Y10Ta4O25 (Pm, No. 6) by ML-r2SCAN shifted to the HSE06 gap -> Abbe number 40
K2ZrBr4F2 (C2/m, No. 12) by ML-r2SCAN+rVV10 shifted to the HSE06 gap -> Abbe number 22